These calculated values have been blurred a little, so none is exact.

System: S_Si at the a-Hf0.50Si0.50/Si contact (sample 4, plane 1, site 3, neighbours: 1 Hf, 4 Si); functional: approximate r2SCAN (VASP, relaxed); dopant segregation energy referenced to the bulk: about -1.7 eV.
Approximate HSE06 with spin–orbit coupling | the phosphorus dopant replacing silicon at site 6 of atomic plane 4 (coordinated by 4 Si) at the interface between silicon and amorphous Ti0.50Si0.50, wide sample 5 | dopant segregation energy referenced to the bulk | about -0.75 eV
Approximate r2SCAN (VASP, unrelaxed, k points: 4, spin orbit: False) puts the dopant segregation energy referenced to the bulk for Sn for Si in plane 3 (site 3, with 4 Si as neighbours) at a contact of amorphous Mo0.33Si0.67 on Si, sample 2 at 0.06 eV.
Approximate r2SCAN (Ansatz, on VASP's structure) predicts the dopant segregation energy referenced to the bulk for S for Ge in the film (site 6, with 7 Ti and 2 Si as neighbours) at a contact of amorphous Ti0.62(Si,Ge)0.38 on Si0.5Ge0.5, sample 4 to be about -2.5 eV.
Approximate r2SCAN (Ansatz, unrelaxed) predicts the dopant segregation energy referenced to the bulk for the Al_Ge substitutional defect with 2 Ti, 1 Ge and 2 Si nearest neighbors at site 3 in plane 1 of Si0.5Ge0.5/a-Ti0.33(Si,Ge)0.67 interface sample 3 to be about -0.3 eV.
In the case of an amorphous Ti0.50Si0.50 contact on Si (sample 6) with S in place of the Si atom at site 5 in the film (adjacent to 6 Ti and 2 Si), the dopant segregation energy referenced to the bulk from approximate HSE06 with spin–orbit coupling is about -2.4 eV.
Entry for Sb for Si in plane 5 (site 3, with 4 Si as neighbours) at a contact of amorphous Ni0.50Si0.50 on Si, sample 4: approximate r2SCAN (VASP, unrelaxed, k points: 4, spin orbit: False) dopant segregation energy referenced to the bulk = -0.31 eV.
Checked the approximate r2SCAN (VASP, relaxed) dopant segregation energy referenced to the bulk for S for Ge in plane 2 (site 3, with 1 Ge and 3 Si as neighbours) at a contact of amorphous Ti0.33(Si,Ge)0.67 on Si0.5Ge0.5, sample 1 and got about -0.8 eV.
With exchange and correlation described by approximate r2SCAN (Ansatz, on VASP's structure, k points: 4), the dopant segregation energy referenced to the bulk for As for Si in plane 3 (site 4, with 4 Si as neighbours) at a contact of amorphous Ti0.50Si0.50 on Si, sample 14 is -1.1 eV.
Checked the approximate HSE06 with spin–orbit coupling dopant segregation energy referenced to the bulk for a-Co0.50Si0.50/Si (contact sample 1, dopant: Al_Si, plane 4, site 1, NN: 4 Si) and got -0.63 eV.
Turning to Sn_Si in the film at the a-Ti0.50Si0.50/Si interface (wide sample 10, site 10, coordination: 4 Ti, 3 Si), the approximate r2SCAN (Ansatz, unrelaxed, spin orbit: False) dopant segregation energy referenced to the bulk amounts to about -0.8 eV.
For Se_Si at the a-Ti0.50Si0.50/Si contact (sample 11, plane 2, site 3, neighbours: 3 Ti, 3 Si), the dopant segregation energy referenced to the bulk at the approximate HSE06 with spin–orbit coupling level of theory is -2.13 eV.
